Si₀.₆₉B₀.₂₁Ca₀.₁O₁.₆₃₈N₀.₁₀₅ glass by ML-r²SCAN with HSE06's shift (remark: a learned potential made the glass; this method failed a lab check) => estimated Tauc gap 6.6 eV
amorphous La46Ti28Zr26 oxide by ML-r²SCAN+rVV10 (remark: a learned potential made the glass) => Young's modulus 100 GPa
film of body-centered cubic Ta(110) on rhombohedral InGaZnO₄(11-20) by ML-r²SCAN+rVV10 with HSE06 band edges (remark: this method failed a lab check) => electron barrier -0.2 eV
β-In₀.₅Al₀.₅GaO₃/β-Al₀.₂₅In₀.₂₅Ga₁.₅O₃ (substrate: β-Al₀.₅In₀.₂₅Ga₁.₂₅O₃(−201)) by an ML model of a dielectric-dependent hybrid + spin-orbit coupling (remark: this method failed a lab check) => electron barrier from the first layer into the second 0.0 eV
triclinic Sr₂InSbO₆ in P1 by ML-HSE06 => estimated band gap 3.4 eV
RuO₂(110)/GaSe monolayer contact by ML-r²SCAN+rVV10 with HSE06 band edges (remark: this method failed a lab check) => electron barrier 2.1 eV
hexagonal Bi₂Nb₃S₆ (10-10) in P6₃/mcm by ML-r2SCAN => surface energy 0.9 J/m²
cubic Ba₂CaSO₆ in Fm-3m, O vacancy defect by ML-r²SCAN with HSE06 band edges (remark: further charges may be stable) => transition level above valence band (+1/0) 2.5 eV